Estimates from a network trained on simulations for real and hypothetical materials (not simulated directly)

EuIn₂O₂(10-10) surface (P6₃/mmc) / ML-r²SCAN+rVV10 / tensile surface stress τ averaged over in-plane directions 0.42 N/m